Surrogate-model predictions

| Crystal | Symmetry | System | Functional | Remark | Result |
|---|---|---|---|---|---|
| rhombohedral LaAlO3 | - | first-neighbour pair formed by a single K atom replacing Al and one Cd atom in place of a host Al atom | ML-HSE06 | shallow levels aren't counted | thermodynamic charge transition level (+1/0) from the valence band 0.52 eV |
| alpha-Al2O3 | - | nearest-neighbor pair of substitutional Hf on the Al sublattice and Ag on the Al site | ML-HSE06 | shallow levels aren't counted | transition level above valence band (+1/0) 0.91 eV |
| monoclinic HfO2 | - | extra Cu atom between lattice sites and a single F interstitial side by side | estimated HSE06 | shallow levels aren't counted | position of the +1/0 level above the VBM 2.62 eV |
| wurtzite AlN | - | Br_N substitutional defect next to the C-on-N substitution | estimated HSE06 | shallow levels aren't counted | ε(+1/-1) − E_V 4.8 eV |
| cubic diamond (C) | - | Mg_C substitutional defect adjacent to an interstitial N atom | ML-estimated HSE06 | shallow levels aren't counted | thermodynamic charge transition level (+1/0) from the valence band 1.66 eV |
| α-quartz SiO2 | - | P substituting for O adjacent to Hf on the Si sublattice | ML-predicted HSE06 | shallow levels aren't counted | +5/+4 level, VBM-referenced 0.36 eV |
| monoclinic ZrO2 | - | Sb_Zr-Mn_i pair | surrogate HSE06 | shallow levels aren't counted | thermodynamic +4/+3 level above the valence band 1.76 eV |
| anatase TiO2 | - | Si on O's site next to interstitial Fe | estimated HSE06 | shallow levels aren't counted | +8/+7 level relative to the VBM 1.92 eV |
| 4H-SiC | P63mc | Au_C-Ga_Si pair | estimated HSE06 | shallow levels aren't counted | +1/0 ionization level above the VBM 0.63 eV |
| bulk hexagonal BN | - | Re_B-Be_i pair | ML-HSE06 | shallow levels aren't counted | thermodynamic charge transition level (+2/+1) from the valence band 1.83 eV |
| tetragonal SrTiO3 | - | complex of an O_Ti substitution and a Re atom occupying a Sr site | ML-estimated HSE06 | shallow levels aren't counted | +4/+3 thermodynamic level (from VBM) 1.26 eV |
| bixbyite In2O3 | - | empty In lattice site immediately neighbouring the Cu_i defect | estimated HSE06 | shallow levels aren't counted | transition level above valence band (+1/0) 1.07 eV |